Estimates, from a fitted model

Table. ML-estimated Vickers hardness [GPa].
C2O2Y, 4.94
AsCl2O13Sr4V3, 3.63
PdGeFe, 4.35
Rh2SiV (space group Fm-3m, cubic), 8.5
V0.97Fe0.03W8 (space group I4/mmm, tetragonal), 6.5
Hf0.7Zr0.3B2 (space group P6/mmm), 20.0
Ta0.7Te0.3C, 11.0
CoSY, 5.7
Ir3NdP, 7.6
TmNbGa, 4.69
Ni2SnTi2, 9.9
Ru0.7Ir0.3Se2, 8.7
Co0.96Fe0.0105Ti0.0045Ni0.029SbS0.996, 9.3
CoIrPdPt, 2.21
Sc2IrPd5Si, 5.8
Ta0.96Sc0.04Al3, 3.72
Y2Mn0.9Cr0.1C, 5.5
HfSeCu2, 2.89
Pd0.96Pt0.02Bi1.02Ag0.03Se0.658As0.282S0.02, 2.76
BeCdSe2, 2.15
Mn0.87Fe0.13ZrO3, 7.3
CdSn2, 0.83
OPb2Ti4, 4.71
GdGePt2, 4.41
CeO6Re2, 9.4
CMo2Rh, 9.8
HfO3, 9.3
Cu5Ge0.3Al0.7, 5.3
Al3Co0.22Cu1.78, 9.2
ScGaV2C2, 6.2
Ta0.8V7.2Ru, 5.8
Ge2Na7, 1.22